| Crystal | Space group | Method | Largest shear thickness coupling k2 [%] |
|---|---|---|---|
| BeIn2Se3O | P1 | ML-r2SCAN+rVV10 and r2SCAN | 3.3 |
| Ga₁₁Lu₅O₂₄ | P1, no. 1 | ML-r²SCAN | 0.7 |
| CaLi₃Sr₂P₃ | Amm2, no. 38 | ML-r²SCAN | 1.0 |
| Ga₅Al₁₅As₁₆P₄ | Pm, no. 6 | ML-r²SCAN | 0.1 |
| Ga₇Mg₂AcLi₄Te₁₆ | P2₁, no. 4 | ML-r2SCAN+rVV10 and r2SCAN | 0.3 |
| Sn7S10 | R32 | ML-r²SCAN | 2.0 |
| AlLaSr₂O₅ | Ima2, no. 46 | ML-r²SCAN | 4.0 |
| Na₂SbAsSeS₃ | P1, no. 1 | ML-r2SCAN+rVV10 and r2SCAN | 6.4 |
| Ga3O3(AsO4) | R3m | ML-r²SCAN | 4.1 |
| Lu5Dy11O24 | P1 | ML-r²SCAN | 0.0 |
| SnGe₂Si | I4̄2d, no. 122 | ML-r²SCAN | 0.1 |
| GaPd₂Zr₂Sb | I4̄2d, no. 122 | ML-r²SCAN | 0.3 |